Estimated by a model fitted to DFT

| Crystal | Functional | Remark | Interfacial work of separation [J m⁻²] |
|---|---|---|---|
| PtCoO2 (0001)/dicobalt boride (101) interface | surrogate r2SCAN+rVV10 | - | 5.5 |
| GST124 (0001)/CaGeN2 (110) interface | surrogate r2SCAN+rVV10 | - | 0.4 |
| α-W (110)/Nb4O5 (201) interface | surrogate r2SCAN+rVV10 | - | 3.1 |
| bismuth indate (100)/AlInAs2 (112) [zincblende (110)] interface | surrogate r2SCAN+rVV10 | - | 1.6 |
| Ag2BaS2 (10-11)/SrAgP (10-10) interface | surrogate r2SCAN+rVV10 | - | 0.9 |
| P63/mmc AuSn(0001) on R-3m KErTe2(0001) | surrogate r2SCAN+rVV10 | this method failed a lab check: work of separation | 0.7 |
| Cm InGa3N4(010) [wurtzite (11-20)] on I-42d ZnGeAs2(100) | surrogate r2SCAN+rVV10 | - | 1.5 |
| tantalum disilicide (10-10)/nickel diantimonide (010) interface | surrogate r2SCAN+rVV10 | - | 2 |
| platinum (111)/dicalcium stannide (100) interface | surrogate r2SCAN+rVV10 | this method failed a lab check: work of separation | 2.6 |
| NbRh3 (100)/boron suboxide (0001) interface | surrogate r2SCAN+rVV10 | this method failed a lab check: work of separation | 4.1 |
| HfRu (100)/zirconium disulfide (0001) interface | surrogate r2SCAN+rVV10 | this method failed a lab check: work of separation | 2.6 |
| Pm-3m ZrRu(100) on Cmcm ZrSi2(010) | surrogate r2SCAN+rVV10 | - | 5.2 |
| SrHg (110)/trinickel diselenide (10-11) interface | surrogate r2SCAN+rVV10 | - | 1.5 |
| SrMg (110)/palladium monogermanide (101) interface | surrogate r2SCAN+rVV10 | - | 2 |
| PdHg (110)/copper (100) interface | surrogate r2SCAN+rVV10 | - | 2.5 |
| titanium disilicide (111) (Fddd)/Hf3Ge2 (110) interface | surrogate r2SCAN+rVV10 | - | 3.5 |
| titanium disilicide (010) (Cmcm)/barium hexafluorosilicate (10-10) interface | surrogate r2SCAN+rVV10 | this method failed a lab check: work of separation | 0.5 |
| Pm-3m HoRh(110) on P212121 Ag2SiO3(010) | surrogate r2SCAN+rVV10 | this method failed a lab check: work of separation | 3 |
| Fd-3m NdPt2(100) on C2/m CoGe(001) | surrogate r2SCAN+rVV10 | - | 3.4 |
| Co2MnGa (100)/iron (111) interface | surrogate r2SCAN+rVV10 | - | 5 |
| diniobium carbide (201)/palladium (100) interface | surrogate r2SCAN+rVV10 | - | 4.5 |
| P4/nmm WO3(001) on Fm-3m Cs2ZrCl6(100) | surrogate r2SCAN+rVV10 | - | 0.1 |
| ZrRu (100)/nickel diantimonide (101) interface | surrogate r2SCAN+rVV10 | - | 3.2 |
| P6/mmm NbB2(11-20) on Fm-3m SrO(100) | surrogate r2SCAN+rVV10 | this method failed a lab check: work of separation | 1.2 |